Properties predicted by machine learning for materials that may not exist

* Rb4WGa3O12 in Im-3m: ML-DFT (r2SCAN) specific heat c_v at 298 K 0.431 J/g·K
* NdAgOTe in P4/nmm: ML-DFT (r2SCAN) specific heat c_v at 298 K 0.235 J/g·K
* Sr3AlHS4 in I4/mcm: ML-DFT (r2SCAN) specific heat c_v at 298 K 0.462 J/g·K
* chalcopyrite-ordered GaSb0.5As0.5: ML-DFT (r2SCAN) specific heat c_v at 298 K 0.281 J/g·K